# Approximate values from a learned model (not first-principles results)

We ran an ML model of a dielectric-dependent hybrid + SOC on the junction between bismuth scandate and Ba0.5Sr0.5Hf0.25Ti0.75O3, pseudomorphic on KTaO3(001) (remark: this method failed a lab check) and found that its electron barrier from BiScO3 into Ba0.5Sr0.5Hf0.25Ti0.75O3 is -0.79 eV.
When the junction between strontium germanate and Ba0.5Sr0.5Zr0.25Sn0.75O3, pseudomorphic on CaZrO3(001) is calculated with an ML model of a dielectric-dependent hybrid + SOC (remark: this method failed a lab check), the hole barrier from SrGeO3 into Ba0.5Sr0.5Zr0.25Sn0.75O3 is 0.77 eV.
We ran ML-r2SCAN+rVV10 on melt-quenched amorphous yttrium tantalum titanium scandium oxide (Y0.59Ta0.2Ti0.18Sc0.03O1.79) (remark: a learned potential made the glass) and found that its material density is 5.76 g/cm^3.
We ran ML-DFT-HSE06 on Mn2CuLuO4 (space group #164) and found that its estimated band gap E_g is 2.81 eV.
When Ba2Sr2O(O2)3 (space group Pmma) is calculated with ML-DFT-HSE06, the estimated band gap E_g is 4.30 eV.
When Sr2AsSi (space group #29) is calculated with ML-r2SCAN+rVV10, the G is 28.0 GPa.
We ran ML-r2SCAN+rVV10 on HfNa2Br2Cl4 (space group #139) and found that its ΔE_f is -2.00 eV per atom.
We ran ML-r2SCAN+rVV10 on PuNp2Tl3Se6(131) surface (space group #12) (from the bulk band edges) and found that its E_vac − E_VBM is 4.25 eV.
We ran ML-r2SCAN with HSE06 band edges on Pm on the Bi site (PmBi) in ZrPdBi2O6 (space group #5) (in the growth limit that most favours this defect) (remark: further charges may be stable) and found that its defect formation energy with E_F halfway between the VBM and CBM is 0.14 eV.
When GaPtIr2Mn4 (space group #44) is calculated with ML-DFT-r2SCAN, the bulk modulus B is 169 GPa.
We ran ML-DFT-r2SCAN on NaClO4 (sodium perchlorate) (space group #63) and found that its electronic dielectric constant is 2.17.
When CuCrY7S6 (space group #63) is calculated with ML-DFT-r2SCAN, the plasma frequency ω_p is 2.35 eV.
We ran ML-DFT-r2SCAN on ordered Zn0.5Cd0.5Se (space group #1) and found that its r2SCAN high-frequency relative permittivity is 6.49.
We ran ML-r2SCAN+rVV10 on AuGaZrO4 (space group Imm2) and found that its G is 44.4 GPa.
When V3Ta2P2 (space group #12) is calculated with ML-DFT-r2SCAN, the ΔE_f is -0.72 eV per atom.
We ran ML-DFT-HSE06 on YKRb2H6 (space group #225) and found that its estimated band gap E_g is 4.07 eV.
We ran ML-GW (G0W0@r2SCAN) on ordered ZnGeSb1.5P0.5 (space group #5) and found that its estimated band gap E_g is 0.70 eV.
When a neutral Cu monovacancy (VCu) in AuCuB2Se4 (space group #82) (Cu-rich regime) is calculated with ML-DFT-r2SCAN, the formation energy is -0.13 eV.
When SnGaKO4 (space group #26) is calculated with ML-r2SCAN+rVV10, the bulk modulus B is 104 GPa.
We ran ML-DFT-HSE06 on InNaK2Cl4(121) surface (space group #10) (from the bulk band edges) and found that its E_vac − E_VBM is 5.25 eV.
When the (210) surface of KCdF3 (space group Pm-3m) is calculated with ML-DFT-r2SCAN, the specific surface energy is 0.52 J m⁻².
When Sc4Zr2Ge4TeSe8 (space group #6) is calculated with ML-DFT-r2SCAN, the room-temperature resistivity is 48 micro-ohm cm.
When O8Pd (space group #189) is calculated with ML-DFT-r2SCAN, the plasma frequency ω_p is 1.22 eV.
We ran ML-r2SCAN+rVV10 with HSE06 band edges on R-3m Ti5Al2C3(0001) on 4H SiC(11-20) (remark: this method failed a lab check) and found that its Schottky barrier to the conduction band is 1.40 eV.